formula & symmetry & theory & c-axis refractive index at 589 nm \\
\hline
Sr₂Hf₇O₁₆ & #2 & ML-r2SCAN shifted to the HSE06 gap & 2.0 \\
BaRh4Sb2O12 & I4/m & ML-r2SCAN shifted to the HSE06 gap & 2.6 \\
La₂Ga₄Cu₃As₃S₁₂ & #121 & ML-r2SCAN shifted to the HSE06 gap & 2.9 \\
CsInTe₂ & #140 & ML-r2SCAN+rVV10 shifted to the HSE06 gap & 3.0 \\
SbBiSe₃ & #160 & ML-r2SCAN+rVV10 shifted to the HSE06 gap & 5.6 \\
MgAs₂O₄ & #135 & ML-r2SCAN+U shifted to the HSE06 gap & 2.0 \\
K₃YMg₂H₁₀ & #15 & ML-r2SCAN shifted to the HSE06 gap & 1.8 \\
TlF₃ & #167 & ML-r2SCAN shifted to the HSE06 gap & 1.7 \\
Po₂ZnCoO₆ & #146 & ML-r2SCAN+U shifted to the HSE06 gap & 2.4 \\
BiTi₂RuO₈ & #164 & ML-r2SCAN shifted to the HSE06 gap & 2.8 \\
B₄H₁₀ClN & #62 & ML-r2SCAN+rVV10 shifted to the HSE06 gap & 1.6 \\
Hg₃AsSe₄Cl & #186 & ML-r2SCAN+rVV10 shifted to the HSE06 gap & 2.9 \\
Na₅TaS₄Br₂ & #38 & ML-r2SCAN+rVV10 shifted to the HSE06 gap & 2.0 \\
Li₂TiGeO₅ & #129 & ML-r2SCAN shifted to the HSE06 gap & 1.9 \\
Rb₅Ga₃O₆ & #122 & ML-r2SCAN+U shifted to the HSE06 gap & 1.8 \\
Cs8As2O & Immm & ML-r2SCAN+rVV10 shifted to the HSE06 gap & 3.1 \\
PbFCl-type ErOCl & - & ML-r2SCAN+rVV10 shifted to the HSE06 gap & 2.0 \\
ordered SnZr₀.₄Ti₀.₆O₃ & #25 & ML-r2SCAN shifted to the HSE06 gap & 2.5 \\
C12H13FO4 & P21 & ML-r2SCAN+rVV10 shifted to the HSE06 gap & 1.7 \\
SrLaCuTe₂S & #2 & ML-r2SCAN+rVV10 shifted to the HSE06 gap & 3.2 \\
CsBi2US6 & C2/c & ML-r2SCAN+rVV10 shifted to the HSE06 gap & 2.9 \\
Mg₂GeSe₄ & #123 & ML-r2SCAN+rVV10 shifted to the HSE06 gap & 2.8 \\
LuZrO₃F & #4 & ML-r2SCAN+rVV10 shifted to the HSE06 gap & 2.0 \\
Si₆Ge₅N₁₄ & #25 & ML-r2SCAN shifted to the HSE06 gap & 2.1 \\
MgSe₈H₁₄ & #63 & ML-r2SCAN shifted to the HSE06 gap & 2.0 \\
CsBS3O11 & P21/c & ML-r2SCAN shifted to the HSE06 gap & 1.6 \\
BaAcAsH₂ & #63 & ML-r2SCAN shifted to the HSE06 gap & 3.3 \\
GaAgGeTe₃Se & #82 & ML-r2SCAN+rVV10 shifted to the HSE06 gap & 3.9 \\
NiZrSb₂O₅ & #36 & ML-r2SCAN+rVV10 shifted to the HSE06 gap & 2.6 \\
KAgAc2F8 & Pccm & ML-r2SCAN shifted to the HSE06 gap & 1.5 \\
Nd₃SnAlS₇ & #173 & ML-r2SCAN shifted to the HSE06 gap & 2.8 \\
MnSe & #194 & ML-r2SCAN+rVV10 shifted to the HSE06 gap & 3.2 \\